A fitted model's guesses for real and hypothetical materials (not calculations).

With an ML model of a dielectric-dependent hybrid + spin-orbit coupling, we obtain for the β-Al1.5In0.5O3/β-Al0.25In0.5Ga1.25O3 heterojunction (substrate: β-Ga2O3(001)) (remark: this method failed a lab check) a conduction band discontinuity ΔE_c (positive if higher in β-Al0.25In0.5Ga1.25O3) of -1.0 eV.
With ML-DFT-r2SCAN, we obtain for InMgLi [#194] (remark: without LO-TO splitting) an ω_max(Γ) of 335 1/cm.
Calculations on NaZrTaO5 [P21/c] with ML-r²SCAN+rVV10 yield an estimated bandgap of 4.1 eV.
With ML-r²SCAN+rVV10, we obtain for the Ir2Si(010)/SrZrO3(001) [Pbam] interface (remark: this method failed a lab check) an interfacial work of separation of 1.8 J/m².
Calculations on Nb3Pt on top of ZnO(0001) with ML-r²SCAN with HSE06 band edges (remark: this method failed a lab check) yield an electron injection barrier of -0.7 eV.
With ML-DFT-r2SCAN, we obtain for Sn13CrTiCa3 [#1] an elastic shear modulus of 23 GPa.
With ML-r²SCAN+rVV10, we obtain for the (211) surface of LaRh3C [Pm-3m] a vacuum work function of 3.5 eV.
Calculations on amorphous Fe61B16Si23 with ML-DFT-r2SCAN (remark: a learned potential made the glass; the modulus is about 15% above a fully relaxed glass's) yield a tensile modulus of 181 GPa.
Calculations on amorphous S47Si5Te48 with ML-r²SCAN+rVV10 (remark: a learned potential made the glass) yield a tensile modulus of 16 GPa.
Calculations on Zn(0001) bonded to GeO2(110) (rutile structure) with ML-r²SCAN+rVV10 (remark: this method failed a lab check) yield an interfacial work of separation of 0.8 J/m².
With ML-DFT-HSE06, we obtain for the Sr8O9 (10-11) surface [#166] (from the bulk band edges) an IP of 4.4 eV.
With ML-r²SCAN+rVV10, we obtain for the VLiFr2S4 (103) surface [#70] an IP of 4.8 eV.
With ML-r²SCAN with HSE06 band edges, we obtain for Sc_Y in yttrium orthoscandate [#62] (defect formation energy minimized over growth conditions) (remark: further charges may be stable) an energy of defect formation with the Fermi level at the gap centre of 0.7 eV.
With ML-r²SCAN with HSE06's shift, we obtain for amorphous Ni34Al31Ta20Si15 oxide (remark: a learned potential made the glass; this method failed a lab check) an estimated Tauc optical gap of 4.8 eV.
Calculations on Bi8Pt3Co [#10] with ML-DFT-r2SCAN yield a bulk modulus B_0 of 87 GPa.
Calculations on actinium oxyfluoride [#15] with ML-DFT-r2SCAN yield an E_form of -3.9 eV per atom.
With ML-DFT-r2SCAN, we obtain for RhAgV6Se12 [#1] an elastic shear modulus of 27 GPa.
With ML-DD-RSH-CAM, we obtain for Te_i in GaKTe2 [#122] (remark: further charges may be stable) a trap level E_t − E_v (0/1+) of 0.5 eV.
Calculations on MgPt5Al2 [Immm] with ML-r²SCAN, from the Fermi surface yield a mean free-carrier plasma frequency ω_pl of 4.9 eV.
With ML-r²SCAN+rVV10, we obtain for SnCaTeSe [#129] an effective mass (holes) of 0.12 mₑ.
With ML-DFT-r2SCAN, we obtain for a neutral Ga vacancy in Sr4GaSbO8 [Cmmm] (Ga-rich) a formation energy E_f of 8.9 eV.
With ML-DFT-r2SCAN, we obtain for Pu2Sb9Au11 [R3] a plasma frequency of 2.5 eV.
Calculations on V_Ti^× in Ti2ZrGe [#86] (titanium-rich environment) with ML-DFT-r2SCAN yield a formation energy E_f of 2.3 eV.
With ML-r²SCAN+rVV10, we obtain for GeAs2S6 [#146] a bulk modulus B_0 of 27 GPa.
With ML-r²SCAN+rVV10, we obtain for C2H6CuISe [#14] an effective mass (holes) of 5 mₑ.
With ML-DFT-r2SCAN, we obtain for the (101) surface of SrY2PtO5 [P4/mbm] (from the bulk band edges) an IP of 4.4 eV.
Calculations on CuBaN [#62] with ML-DFT-r2SCAN yield an effective mass (holes) of 1.4 mₑ.
With ML-DFT-HSE06, we obtain for CaGeTe2 [#123] an estimated bandgap of 0.9 eV.
With ML-r²SCAN+rVV10, we obtain for the (110) surface of Rb2PbO3 [Cmc21] an IP of 3.5 eV.
Calculations on a-HfO2 with a crystalline NbAlN2 metal gate with ML-DFT-r2SCAN (remark: a learned potential made the glass) yield a rigid work of separation of 2.9 J/m².
With ML-DFT-r2SCAN, we obtain for Ag2HfSc [#123] a plasma frequency of 4.4 eV.
Calculations on amorphous Se37Si10Te53 with ML-r²SCAN+rVV10 (remark: a learned potential made the glass) yield a material density of 4.9 g/cm^3.